ML estimates for known or invented materials.

ML-r²SCAN run on intermetallic Sr₂Y₁₀Ni (No. 35) finished: states at Fermi level = 0.84 per eV per atom